Properties predicted by machine learning for possibly hypothetical materials

| Crystal | Space group | Method | Transverse sound speed [km/s] |
|---|---|---|---|
| C6H4Br2CuO2S | No. 11 | ML-r2SCAN+rVV10 | 1.55 |
| Ni2FeTaO6 | No. 146 | ML-r2SCAN+U | 3.45 |